Machine-learning estimates, not calculations

## Im-3m Ta(111) on R-3m RbTbSe2(10-14)
ML-predicted r2SCAN+rVV10 results
remark: this method failed a lab check: work of separation
work of separation W$_{sep}$: 1.5 J/m²

## V$_{2}$C(010) [Pbcn] grown on TlBiTe$_{2}$(0001) [R-3m]
ML-predicted r2SCAN+rVV10 results
remark: this method failed a lab check: work of separation
work of separation W$_{sep}$: 1.6 J/m²

## PrPt$_{2}$(100) [Fd-3m] grown on NbRh$_{3}$(100) [Pm-3m]
ML-predicted r2SCAN+rVV10 results
work of separation W$_{sep}$: 4.16 J/m²

## Hf(0001) [P6$_{3}$/mmc] grown on CuAlO$_{2}$(10-10) [P6$_{3}$/mmc]
ML-predicted r2SCAN+rVV10 results
remark: this method failed a lab check: work of separation
work of separation W$_{sep}$: 2.71 J/m²

## Nb$_{2}$C(100) [Pnma] grown on Pr$_{2}$O$_{2}$Se(01-11) [P-3m1]
ML-predicted r2SCAN+rVV10 results
remark: this method failed a lab check: work of separation
work of separation W$_{sep}$: 1.92 J/m²

## AlInP$_{2}$(001) [P-4m2] [zincblende (100)] grown on BaSrTi$_{2}$O$_{6}$(110) [I4mm] [perovskite (100)]
ML-predicted r2SCAN+rVV10 results
work of separation W$_{sep}$: 1.2 J/m²

## Nb$_{5}$N$_{6}$(10-10) [P6$_{3}$/mcm] grown on LaAlO$_{3}$(01-12) [R-3c]
ML-predicted r2SCAN+rVV10 results
remark: this method failed a lab check: work of separation
work of separation W$_{sep}$: 2.42 J/m²

## Cd(0001) [P6$_{3}$/mmc] grown on Co$_{2}$FeAl(111) [Fm-3m]
ML-predicted r2SCAN+rVV10 results
work of separation W$_{sep}$: 2.39 J/m²

## Bi$_{4}$Se$_{3}$(0001) [R-3m] grown on NbPd$_{3}$(112) [I4/mmm]
ML-predicted r2SCAN+rVV10 results
work of separation W$_{sep}$: 1.43 J/m²

## Hf(0001) coating on Ni$_{2}$Si(210)
ML-predicted r2SCAN+rVV10 results
remark: this method has passed no lab check, and failed one on pairs that react
work of separation W$_{sep}$: 4.38 J/m²

## LaGaO$_{3}$(001) [Pnma] grown on ZnAl$_{2}$O$_{4}$(110) [Fd-3m]
ML-predicted r2SCAN+rVV10 results
work of separation W$_{sep}$: 3.03 J/m²

## RbSmO$_{2}$(0001) [R-3m] grown on Cs$_{2}$GeF$_{6}$(111) [Fm-3m]
ML-predicted r2SCAN+rVV10 results
work of separation W$_{sep}$: 0.31 J/m²

## ZrO$_{2}$(101) [P4$_{2}$/nmc] grown on IrF$_{3}$(10-14) [R-3c]
ML-predicted r2SCAN+rVV10 results
work of separation W$_{sep}$: 2.53 J/m²

## I41/amd Zr9S2(101) on Pnnm Pd2B(101)
ML-predicted r2SCAN+rVV10 results
work of separation W$_{sep}$: 3.72 J/m²

## HoMg(110) [Pm-3m] grown on Rb$_{2}$O(110) [Fm-3m]
ML-predicted r2SCAN+rVV10 results
remark: this method failed a lab check: work of separation
work of separation W$_{sep}$: 1.26 J/m²

## Co$_{2}$MnSi(111) [Fm-3m] grown on ZnSiO$_{3}$(100) [C2/c]
ML-predicted r2SCAN+rVV10 results
remark: this method failed a lab check: work of separation
work of separation W$_{sep}$: 1.84 J/m²

## LaS(100) [Fm-3m] grown on Co$_{2}$MnSi(111) [Fm-3m]
ML-predicted r2SCAN+rVV10 results
work of separation W$_{sep}$: 2.26 J/m²

## Im-3m Na(110) on P-3m1 CaMg2Bi2(0001)
ML-predicted r2SCAN+rVV10 results
remark: this method failed a lab check: work of separation
work of separation W$_{sep}$: 0.5 J/m²

## Al(111) coating on Ni$_{2}$Si(210)
ML-predicted r2SCAN+rVV10 results
remark: this method has passed no lab check, and failed one on pairs that react
work of separation W$_{sep}$: 2.98 J/m²

## Sc(0001) coating on TiC(110)
ML-predicted r2SCAN+rVV10 results
remark: this method has passed no lab check, and failed one on pairs that react
work of separation W$_{sep}$: 4.68 J/m²

## Fm-3m NiSi2(110) on R-3c NdAlO3(11-20)
ML-predicted r2SCAN+rVV10 results
remark: this method failed a lab check: work of separation
work of separation W$_{sep}$: 1.39 J/m²

## BaZrO$_{3}$(110) [Pm-3m] grown on VFeSb(110) [F-43m]
ML-predicted r2SCAN+rVV10 results
work of separation W$_{sep}$: 2.13 J/m²

## LaMg$_{2}$(100) [Fd-3m] grown on KF(100) [Fm-3m]
ML-predicted r2SCAN+rVV10 results
remark: this method failed a lab check: work of separation
work of separation W$_{sep}$: 0.5 J/m²

## LaNbO$_{4}$(22-1) [C2/c] grown on Bi$_{4}$O$_{7}$(010) [P-1]
ML-predicted r2SCAN+rVV10 results
work of separation W$_{sep}$: 0.95 J/m²

## Cu(111) [Fm-3m] grown on SrPo(100) [Fm-3m]
ML-predicted r2SCAN+rVV10 results
remark: this method failed a lab check: work of separation
work of separation W$_{sep}$: 1.08 J/m²

## TiW(110) [Fd-3m] [bcc (110)] grown on PdHg(101) [P4/mmm]
ML-predicted r2SCAN+rVV10 results
work of separation W$_{sep}$: 3.54 J/m²

## BaNb$_{4}$O$_{6}$(100) [P4/mmm] grown on NaBr(100) [Fm-3m]
ML-predicted r2SCAN+rVV10 results
remark: this method failed a lab check: work of separation
work of separation W$_{sep}$: 0.81 J/m²

## Ag(001) coating on CaMoO$_{4}$(001)
ML-predicted r2SCAN+rVV10 results
remark: this method failed a lab check: a work of adhesion's change between two substrates
work of separation W$_{sep}$: 0.54 J/m²

## Nb(110) [Im-3m] grown on Ba$_{2}$PCl(10-14) [R-3m]
ML-predicted r2SCAN+rVV10 results
remark: this method failed a lab check: work of separation
work of separation W$_{sep}$: 1.33 J/m²

## V$_{2}$AlC(0001) [P6$_{3}$/mmc] grown on Ta$_{3}$N$_{5}$(001) [Cmcm]
ML-predicted r2SCAN+rVV10 results
remark: this method failed a lab check: work of separation
work of separation W$_{sep}$: 4.12 J/m²

## I-4 ZnGa2Te4(001) on F-43m InP(110)
ML-predicted r2SCAN+rVV10 results
work of separation W$_{sep}$: 0.78 J/m²

## I41/amd Mo2N(001) on Fm-3m LiF(100)
ML-predicted r2SCAN+rVV10 results
remark: this method failed a lab check: work of separation
work of separation W$_{sep}$: 0.66 J/m²